- CuAu(101) on LaScO3(100) (orthorhombic perovskite structure): ML-r2SCAN+rVV10 with HSE06 band edges electron barrier 2.8 eV